Surrogate-model predictions

{"compound": "diamond cubic silicon", "space_group": "Fd-3m", "system": "Ni(i)–Re(Si)", "method": "ML-estimated HSE06", "remark": "shallow levels aren't counted", "charge-state transition level (2+/+) referenced to the VBM [eV]": 0.48}